Estimates from a network trained on simulations for known or invented materials:

At the ML-r²SCAN level, orthorhombic Ga3 In1 Nb12 in Pmmm, No. 47 shows an energy of formation of -0.20 eV per atom.
At the ML-r2SCAN+rVV10 level, a neutral Ge monovacancy in triclinic Ge4 O3 S1 in P1̄, No. 2 (Ge-rich) shows a defect formation energy of 1.83 eV.
At the ML-r2SCAN+rVV10 with HSE06 band edges level, Pd (111)/baddeleyite-structured HfO₂ (1̄11) shows an electron barrier of 2.62 eV.
According to ML-r2SCAN+rVV10 with HSE06 band edges, Nb on the W site in trigonal S1 Se1 W1 in P3̄m1, No. 164 (at the allowed chemical potentials that minimize its formation energy) (remark: further charges may be stable) has a formation energy with Fermi level in mid gap of -0.44 eV.
At the ML-r²SCAN level, triclinic N54 Nb1 Ti27 Zr26 in P1̄, No. 2 shows a predicted band gap of 0.00 eV.
According to ML-r2SCAN+rVV10, glassy Te-Sb-S-As (28 at.% Sb, 19 at.% S and 12 at.% As, balance Te) (remark: a learned potential made the glass) has a Young's modulus of 20.4 GPa.
According to ML-GGA-PBEsol, monoclinic Si2 V1 W1 in P2₁, No. 4 has a resistivity at 300 K of 52 μΩ cm.
At the ML-r2SCAN+rVV10 level, a tetragonal Cd1 Cu2 Se4 Si1(110) slab in I4̄2m, No. 121 (from the bulk band edges) shows an ionization potential of 5.28 eV.
According to ML-HSE06 + spin-orbit coupling, the AlₓGa₁₋ₓAs (x = 0.5625)/In₀.₅Al₀.₅As₀.₁₈₇₅P₀.₈₁₂₅ heterojunction, coherently strained to (001)-oriented GaAs (remark: this method failed a lab check) has a hole barrier from the first layer into the second of 0.31 eV.
According to ML-r²SCAN, a neutral C vacancy in SrSnC in P63/mmc (C-rich) has a defect formation energy of 2.04 eV.
According to an ML model of the study of adsorption in HSE06+D4 (starting from r2SCAN's structures), the (010) surface of SrCa(CO3)2 in Pmc21 has an adsorption energy of CO by HSE06+D4 of -0.35 eV.
At the ML-r²SCAN level, a neutral Ca monovacancy in cubic Ca1 O1 in Fm3̄m, No. 225 (Ca-rich) shows a defect formation energy of 9.25 eV.
At the ML-r2SCAN+rVV10 level, glassy S-Sb-Te (42 at.% Sb and 3 at.% Te, balance S) (remark: a learned potential made the glass) shows a formation energy of -0.18 eV/atom.
According to ML-r2SCAN+rVV10, a Pb (110) contact to MoTe₂ monolayer has a unrelaxed work of separation of 0.43 J/m².
According to ML-HSE06, S on the N site in hexagonal N1 Sc1 in P6₃mc, No. 186 (remark: further charges may be stable) has a transition level above valence band (+1/0) of 3.01 eV.
At the ML-r2SCAN with HSE06 band edges level, interstitial O in Ca2PdO4 in P21/c (remark: further charges may be stable) shows a transition level above valence band (0/-1) of 1.67 eV.